Predictions of a model fitted to DFT for known or invented materials (not calculations)

ML-r2SCAN+rVV10 predicts that Rb5AgP2 (rubidium silver phosphide) [R3m, no. 160] (remark: without LO-TO splitting) has a highest optical phonon frequency at Γ of 279 cm^-1. ML-r²SCAN predicts that AgFeMo2O8 [C2/c] (remark: without LO-TO splitting) has a highest optical phonon frequency at Γ of 954 cm^-1. ML-r²SCAN predicts that BaTi2TaSeS3 [P1] (remark: without LO-TO splitting) has a highest optical phonon frequency at Γ of 400 cm^-1. ML-r2SCAN+rVV10 predicts that Sn7In14Zn8CaP30 [I4/mmm, no. 139] (remark: without LO-TO splitting) has a highest optical phonon frequency at Γ of 380 cm^-1. ML-r²SCAN predicts that CaCrWO7 (calcium chromium tungsten oxide) [C2/m, no. 12] (remark: without LO-TO splitting) has a highest optical phonon frequency at Γ of 1056 cm^-1. ML-r²SCAN predicts that Bi3O4Br [C2/c] (remark: without LO-TO splitting) has a highest optical phonon frequency at Γ of 634 cm^-1. ML-PBE0 predicts that CaSi2O5 [C2/c, no. 15] (remark: without LO-TO splitting) has a highest optical phonon frequency at Γ of 1045 cm^-1. ML-r2SCAN+rVV10 predicts that CdAg2GeO2Se2 [C2, no. 5] (remark: without LO-TO splitting) has a highest optical phonon frequency at Γ of 690 cm^-1. ML-r2SCAN+rVV10 gives Ca11AlSb9 [I-4m2] (remark: without LO-TO splitting) a highest optical phonon frequency at Γ of 298 cm^-1. ML-r²SCAN predicts that Ba4Al6O13 (barium aluminum oxide) [P63mc, no. 186] (remark: without LO-TO splitting) has a highest optical phonon frequency at Γ of 942 cm^-1. ML-r²SCAN predicts that SrZnMnF6 (strontium zinc manganese fluoride) [P312, no. 149] (remark: without LO-TO splitting) has a highest optical phonon frequency at Γ of 433 cm^-1. ML-r2SCAN+rVV10 gives Zr2P4O11F6 [P21/m] (remark: without LO-TO splitting) a highest optical phonon frequency at Γ of 1247 cm^-1.